This document contains no calculations or measurements, only machine-learned estimates of what each named method would give. Some random noise has been added.

ML-estimated r2SCAN predicts the dopant segregation energy for one Sb atom in place of a host Si atom at the buried interface of ScSb-covered Si(001) (remark: an idealized interface) to be about -1.4 eV.
Within the ML-estimated r2SCAN approximation, the bulk-to-interface segregation energy for interstitial Fe at the junction of Nb and Si(001) (remark: an idealized interface) takes the value -2.54 eV.
ML-estimated r2SCAN puts the segregation energy (dopant energy at the best interface site minus that inside the semiconductor) for the S_Si substitutional defect in the interfacial region of PtSn4/SiGe(110) (remark: an idealized interface) at about -2.14 eV.
For the Ni interstitial at the buried interface of Rh-covered Si(111) (remark: an idealized interface), the segregation energy (final minus initial energy as the dopant leaves the semiconductor interior for the best interface site) expected from ML-estimated r2SCAN is -2.11 eV.
For the segregation energy (dopant energy at the best interface site minus that inside the semiconductor) of W at an interstitial site at an interface site in the amorphous Zr0.9Y0.1O1.95/Si(001) stack (remark: an idealized interface; a learned potential made the glass), ML-estimated r2SCAN yields about -0.2 eV.
The predicted bulk-to-interface transfer energy (dopant energy at the best interface site minus that in the semiconductor) for Mg on a host lattice site in the interfacial region of Yb (fcc)/Si(111) (remark: an idealized interface), using ML-estimated r2SCAN, is -1.7 eV.
ML-estimated r2SCAN predicts the segregation energy (final minus initial energy as the dopant leaves the semiconductor interior for the best interface site) for an extra Al atom between lattice sites in the interfacial region of Ni2Ge/Ge(001) (remark: an idealized interface) to be -2.3 eV.
Density functional theory with ML-estimated r2SCAN puts the solute segregation energy (energy with the dopant at its preferred interface site less that with it in the semiconductor) for the Yb (fcc)/Si(110) interface with S at a site normally held by Si (remark: an idealized interface) at -2.8 eV.
For a single F interstitial in the interfacial region of Mo/Si(001) (remark: an idealized interface), ML-estimated r2SCAN gives the dopant segregation energy (best interface site relative to the semiconductor interior, negative if the interface is preferred) as about -1.27 eV.
We report the ML-estimated r2SCAN dopant segregation energy (positive if the dopant prefers the semiconductor interior to every interface site) for S on the Si sublattice in the interfacial region of Ca/Si(110) (remark: an idealized interface) as -2.36 eV.
Estimated segregation energy per atom (most stable interface position minus a position inside the semiconductor) for one S atom in place of a host Si atom at an interface site in the Lu/Si(111) stack (remark: an idealized interface) (ML-estimated r2SCAN): -3.3 eV.
With ML-estimated r2SCAN, the dopant segregation energy (best interface site relative to the semiconductor interior, negative if the interface is preferred) for substitutional As on the Si site where VSi2 meets Si(110) (remark: an idealized interface) is -0.9 eV.
In the case of the Ga-on-Si substitution at the interface that Si(111) forms with CuAl (remark: an idealized interface), the bulk-to-interface segregation energy from ML-estimated r2SCAN is -1.2 eV.
In this work, the interfacial segregation energy (energy at the preferred interface site, taking the semiconductor interior as zero) for a single B atom replacing Si at the boundary between Si(110) and a film of Hf2Cu (remark: an idealized interface) at the ML-estimated r2SCAN level is -0.8 eV.
For Cu at an interstitial site at the plane of contact between amorphous B0.9Hf0.1O1.55 and Si(001) (remark: an idealized interface; a learned potential made the glass), the bulk-to-interface transfer energy (dopant energy at the best interface site minus that in the semiconductor) expected from ML-estimated r2SCAN is -0.2 eV.
The table lists the ML-estimated r2SCAN interface segregation energy (lowest-energy interface site minus semiconductor bulk site) for a single F interstitial at the buried interface of Hf5Ge3-covered Si(111) (remark: an idealized interface) as about -2.25 eV.
